Estimated by a model fitted to DFT

Task: estimate the ML-HSE06 result for the Be_Hf-Sc_Hf pair in o-HfO2 [Pca21] (remark: shallow levels aren't counted).
Answer: 0/-1 level, VBM-referenced 1.08 eV

Task: estimate the estimated HSE06 result for the F_C-Fe_i complex in 4H-SiC (remark: shallow levels aren't counted).
Answer: ε(0/-1) referenced to the valence band edge 2.85 eV

Task: estimate the estimated HSE06 result for a defect pair of Bi on a lattice site and vanadium on a lattice site in diamond cubic Si [Fd3̄m] (remark: shallow levels aren't counted).
Answer: ε(+2/+1) − Ev 0.17 eV

Task: estimate the estimated HSE06 result for Cl on O's site next to S on O's site in α-Al2O3 [R-3c] (remark: shallow levels aren't counted).
Answer: position of the +3/+2 level above the VBM 1.39 eV